## Ga0.625Al0.375Sb/Al0.3125In0.6875As interface grown on InP(001)
ML-HSE06+SOC results
predicted second layer's gap: 1.0 eV

## Ge/Ge0.46875Si0.53125 interface grown on Si0.875Sn0.125(001)
ML-HSE06+SOC results
predicted second layer's gap: 0.9 eV

## Ge0.8125Si0.1875/Sn0.03125Si0.96875 interface grown on Si0.25Ge0.75(001)
ML-HSE06+SOC results
predicted second layer's gap: 0.6 eV

## In0.5625Ga0.4375P/Hg0.375Zn0.625S on In0.125Al0.875Sb(001)
ML-HSE06+SOC results
predicted second layer's gap: 0.53 eV

## In0.0625Al0.6875Ga0.25N/In0.25Al0.375Ga0.375N interface grown on GaN(10−10)
ML-HSE06+SOC results
predicted second layer's gap: 3.1 eV

## ZnTe0.5S0.5/In0.125Ga0.875As0.375P0.625 interface grown on ZnSe(001)
ML-HSE06+SOC results
predicted second layer's gap: 1.7 eV

## GaSb/Al0.3125In0.6875As interface grown on In0.125Al0.875Sb(001)
ML-HSE06+SOC results
predicted second layer's gap: 0.48 eV

## Ge0.09375Si0.90625/Si interface grown on Si0.03125Ge0.96875(001)
ML-HSE06+SOC results
predicted second layer's gap: 0.48 eV

## Al0.8125Ga0.1875As/In0.6875Ga0.3125As0.0625P0.9375 on GaAs(110)
ML-HSE06+SOC results
predicted second layer's gap: 1.6 eV

## Al0.5Ga0.5As/Al0.5Ga0.5As0.625P0.375 on Ge(110)
ML-HSE06+SOC results
predicted second layer's gap: 2.0 eV

## GaSb/In0.625Ga0.375As0.8125Sb0.1875 interface grown on InAs(001)
ML-HSE06+SOC results
predicted second layer's gap: 0.18 eV

## Ge/Al0.9375Ga0.0625As0.9375Sb0.0625 interface grown on InP(001)
ML-HSE06+SOC results
predicted second layer's gap: 1.6 eV

## In0.5625Ga0.4375As0.125P0.875/In0.375Al0.25Ga0.375As0.5625P0.4375 interface grown on GaAs(001)
ML-HSE06+SOC results
predicted second layer's gap: 1.7 eV

## Ge0.1875Si0.8125/Ge0.5Si0.5 interface grown on Si0.25Ge0.75(001)
ML-HSE06+SOC results
predicted second layer's gap: 0.8 eV

## GaAs/In0.25Ga0.75As0.5Sb0.5 interface grown on GaSb(001)
ML-HSE06+SOC results
predicted second layer's gap: 0.31 eV

## In0.1875Al0.0625Ga0.75As/Al0.9375In0.0625As interface grown on AlAs0.9375Sb0.0625(001)
ML-HSE06+SOC results
predicted second layer's gap: 2.0 eV

## CdTe/InAs interface grown on CdTe(001)
ML-HSE06+SOC results
predicted second layer's gap: 0.10 eV

## GaSb0.875As0.125/In0.125Al0.125Ga0.75As interface grown on GaAs(001)
ML-HSE06+SOC results
predicted second layer's gap: 1.3 eV

## AlAs0.125P0.75Sb0.125/GaSb interface grown on GaSb(110)
ML-HSE06+SOC results
predicted second layer's gap: 0.60 eV

## In0.8125Ga0.1875As0.375P0.625/In0.0625Al0.9375As0.4375P0.5625 on AlAs0.875Sb0.125(110)
ML-HSE06+SOC results
predicted second layer's gap: 1.9 eV

## CdTe/CdTe0.9375Se0.0625 interface grown on CdTe(001)
ML-HSE06+SOC results
predicted second layer's gap: 1.2 eV

## InP0.8125As0.1875/AlSb0.625As0.375 interface grown on InP(110)
ML-HSE06+SOC results
predicted second layer's gap: 1.3 eV

## Al0.5In0.5P/Ga0.5In0.5As interface grown on InP(001)
ML-HSE06+SOC results
predicted second layer's gap: 0.6 eV

## Al0.8125In0.1875N/In0.0625Al0.5625Ga0.375N interface grown on GaN(0001)
ML-HSE06+SOC results
predicted second layer's gap: 4.0 eV